ML-HSE06 gives Sc on In's site in BeIn2TeSe3 (P1) (remark: further charges may be stable) a donor level (+/0) below E_c of 2.01 eV.
ML-r2SCAN with HSE06 band edges predicts that Fe on Cu's site in Cu2SiSeS2 (Imm2) (remark: further charges may be stable) has a donor level (+/0) below E_c of 0.44 eV.
ML-r2SCAN with HSE06 band edges gives a cadmium-on-silver antisite defect (CdAg) in Ag2CdGeS4 (No. 2) (remark: further charges may be stable) a donor level (+/0) below E_c of 0.00 eV.
ML-r2SCAN with HSE06 band edges predicts that iodine incorporated on the oxygen sublattice (IO) in CaGe(BO3)2 (No. 148) (remark: further charges may be stable) has a donor level (+/0) below E_c of 1.62 eV.